# Properties predicted by machine learning for real and hypothetical materials (not first-principles results)

At the ML-r²SCAN level, LaMg2Ga6 (No. 191) shows a predicted band gap of 0.00 eV.
According to ML-r²SCAN, BeIn2SiO6 (No. 5) has a predicted band gap of 2.91 eV.
At the ML-r2SCAN+rVV10 level, Zr2GeSeTe2 (No. 115) shows a predicted band gap of 0.00 eV.
At the ML-r²SCAN level, Ca7Ce8Re8BH48 (R3m) shows a predicted band gap of 0.00 eV.
According to ML-optB86b-vdW, SmAgTiO4 (No. 113) (remark: 4f levels left out) has a predicted band gap of 1.45 eV.
At the ML-r²SCAN level, Sc2Pt4InSi3 (No. 115) shows a predicted band gap of 0.00 eV.
At the ML-r²SCAN level, InAl2Ge2As3 (No. 4) shows a predicted band gap of 1.05 eV.
At the ML-r²SCAN level, CaPt3Ge (No. 99) shows a predicted band gap of 0.00 eV.